Estimated by a model fitted to DFT

| Formula | Symmetry | Case | Theory | Remark | Result |
|---|---|---|---|---|---|
| cubic indium oxide | - | F–Co complex (F(O)–Co(i)) | ML-estimated HSE | shallow levels aren't counted | transition level below conduction band (+3/+2) 1.08 eV |
| beta-gallium oxide | - | Sc–Sc complex (ScGa–ScGa) | estimated HSE | - | binding energy (positive if they attract) (Sc_Ga(0) + Sc_Ga(0) → Sc_Ga–Sc_Ga(0)) 0.06 eV |
| hexagonal gallium nitride | - | S–vacancy complex (SN–VN) | ML-HSE | - | binding energy (positive if they attract) (S_N(+1) + v_N(0) → S_N–v_N(+1)) 0.42 eV |
| beta-silicon nitride | - | C–Ga complex (CN–GaSi) | ML-predicted HSE | - | binding energy (positive if they attract) (between neutral defects) 1.48 eV |
| cubic yttrium oxide | - | Al–Mg complex (AlY–MgY) | ML-HSE | shallow levels aren't counted | transition level above valence band (-1/-2) 5.56 eV |
| alpha-Al2O3 | R-3c | As on Al's site next to Si on Al's site | ML-estimated HSE | shallow levels aren't counted | transition level above valence band (+2/+1) 3.4 eV |
| monoclinic hafnium oxide | - | Co–O complex (Co(i)–O(i)) | estimated HSE | shallow levels aren't counted | transition level above valence band (-1/-2) 4.57 eV |
| c-silicon | - | substitutional Te atom neighboring an interstitial vanadium atom | estimated HSE | shallow levels aren't counted | transition level above valence band (+2/+1) 0.3 eV |
| SiC | P63mc | Ba migration by the vacancy mechanism, 4H, on C's site, paired with a vacancy of C, charge +2 | ML-r²SCAN | - | migration barrier 4.65 eV |
| diamond (carbon) | - | substitutional Mn atom neighboring a substitutional vanadium atom | ML-HSE | shallow levels aren't counted | transition level above valence band (0/-1) 4.24 eV |
| wurtzite zinc oxide | - | C–Fe complex (CO–FeZn) | estimated HSE | shallow levels aren't counted | transition level above valence band (+2/+1) 0.69 eV |
| monoclinic ZrO2 | P21/c | Te on O's site next to interstitial O | ML-predicted HSE | - | binding energy (positive if they attract) (Te_O(+4) + O_i(0) → Te_O–O_i(+4)) 2.51 eV |
| h-BN | P63/mmc | Ti on B's site next to interstitial N | estimated HSE | shallow levels aren't counted | transition level below conduction band (+1/0) 4.79 eV |
| α-quartz germanium dioxide | P3121, trigonal | Nb–vacancy complex (NbGe–VO) | estimated HSE | shallow levels aren't counted | transition level above valence band (+3/+1) 2.24 eV |
| zinc-blende gallium phosphide | - | As–Se complex (AsGa–SeP) | surrogate HSE | - | binding energy (positive if they attract) (As_Ga(+2) + Se_P(+1) → As_Ga–Se_P(+3)) -1.2 eV |
| wurtzite AlN | P63mc | As on Al's site next to Sn on Al's site | estimated HSE | - | binding energy (positive if they attract) (As_Al(-2) + Sn_Al(-1) → As_Al–Sn_Al(-3)) 0.27 eV |
| rutile (titanium dioxide) | - | Fe–Te complex (FeTi–TeO) | estimated HSE | - | binding energy (positive if they attract) (Fe_Ti(+1) + Te_O(+6) → Fe_Ti–Te_O(+7)) 0.18 eV |
| HfZrO4 | Pc | W on Hf's site next to a vacancy of Hf, an ordered alloy | surrogate HSE | - | binding energy (positive if they attract) (W_Hf(0) + v_Hf(-4) → W_Hf–v_Hf(-4)) 0.17 eV |
| Sc2O3 | Ia-3 | Ca migration by the vacancy mechanism, bixbyite, on Sc's site, paired with a vacancy of Sc, charge -4 | surrogate r²SCAN | - | migration barrier 2.54 eV |
| zinc-blende InP | F-43m | F on P's site next to Si on In's site | ML-estimated HSE | - | binding energy (positive if they attract) (F_P(0) + Si_In(+1) → F_P–Si_In(+1)) 0.68 eV |
| alpha-quartz silica | - | P–vacancy complex (PO–VO) | ML-HSE | shallow levels aren't counted | transition level below conduction band (+2/+1) 6.46 eV |
| zinc blende GaAs | F-43m | Br substitutional on As adjacent to a Nb substitutional on Ga | estimated HSE | - | binding energy (positive if they attract) (Br_As(+2) + Nb_Ga(0) → Br_As–Nb_Ga(+2)) 0.5 eV |